Machine-learning estimates:

a-Ge0.75Ti0.17Mg0.08O1.92 by an ML model of a learned potential -> density 3.39 g/cm³
a-Ge0.38Si0.13As0.14Se0.35 by an ML model of a learned potential -> density 4.33 g/cm³
amorphous Sb15Ga8Si11Se66 by an ML model of a learned potential -> density 4.35 g/cm³
a-Ge0.24As0.12Te0.35S0.29 by an ML model of a learned potential -> density 4.28 g/cm³
amorphous magnesium silicon oxynitride (Si/(Mg+Si) = 0.49, N/(N+O) = 0.29) by an ML model of a learned potential -> density 2.78 g/cm³
amorphous silicon titanium strontium oxynitride (Ti/(Si+Ti+Sr) = 0.29, Sr/(Si+Ti+Sr) = 0.03, N/(N+O) = 0.28) by an ML model of a learned potential -> density 2.96 g/cm³
amorphous Si49Y38Sc13 oxide by an ML model of a learned potential -> density 3.66 g/cm³
amorphous Si47Pd29La24 oxide by an ML model of a learned potential -> density 3.87 g/cm³
amorphous As47Sr46Sc7 oxide by an ML model of a learned potential -> density 4.16 g/cm³
a-Ge0.65Ta0.23Mg0.12O2 by an ML model of a learned potential -> density 4.35 g/cm³
a-Ga0.12Si0.07Sb0.05Se0.76 by an ML model of a learned potential -> density 4.23 g/cm³
amorphous silicon lanthanum oxynitride (La/(Si+La) = 0.39, N/(N+O) = 0.23) by an ML model of a learned potential -> density 4.32 g/cm³
amorphous Si75Ta25 oxynitride with 18% N by an ML model of a learned potential -> density 3.69 g/cm³
a-Ge0.54Se0.46 by an ML model of a learned potential -> density 4.67 g/cm³
amorphous Si92Sc8 oxynitride with 12% N by an ML model of a learned potential -> density 2.41 g/cm³
a-La0.51Si0.43Ta0.06O1.78 by an ML model of a learned potential -> density 4.96 g/cm³
amorphous silicon magnesium oxynitride (Mg/(Si+Mg) = 0.06, N/(N+O) = 0.36) by an ML model of a learned potential -> density 2.60 g/cm³
glassy SiTiOx (Si:Ti = 96:4) by an ML model of a learned potential -> density 2.17 g/cm³
a-Si0.7Y0.2Al0.1O1.85 by an ML model of a learned potential -> density 2.82 g/cm³
amorphous aluminum silicon oxynitride (Si/(Al+Si) = 0.34, N/(N+O) = 0.13) by an ML model of a learned potential -> density 2.76 g/cm³
a-Si0.52Mg0.48O1.52 by an ML model of a learned potential -> density 2.59 g/cm³
a-Ge0.13As0.05Sb0.13Te0.69 by an ML model of a learned potential -> density 5.66 g/cm³
a-Si0.08Sb0.11Te0.22Se0.59 by an ML model of a learned potential -> density 4.63 g/cm³
a-Rh0.07Si0.12S0.81 by an ML model of a learned potential -> density 2.09 g/cm³
amorphous Al55Si45 oxynitride with 23% N by an ML model of a learned potential -> density 2.75 g/cm³
a-As0.14Sb0.1Te0.24Se0.52 by an ML model of a learned potential -> density 4.92 g/cm³
a-Al0.72Si0.12Mg0.08Ti0.08O1.56 by an ML model of a learned potential -> density 2.89 g/cm³
amorphous silicon magnesium hafnium oxynitride (Mg/(Si+Mg+Hf) = 0.46, Hf/(Si+Mg+Hf) = 0.03, N/(N+O) = 0.09) by an ML model of a learned potential -> density 2.88 g/cm³
a-Si0.78Al0.12Sc0.1O1.89 by an ML model of a learned potential -> density 2.33 g/cm³
a-Al0.48Mg0.4La0.12O1.3 by an ML model of a learned potential -> density 3.50 g/cm³
amorphous Sb16Si13Te63S8 by an ML model of a learned potential -> density 5.04 g/cm³
a-Al0.06As0.07S0.87 by an ML model of a learned potential -> density 2.13 g/cm³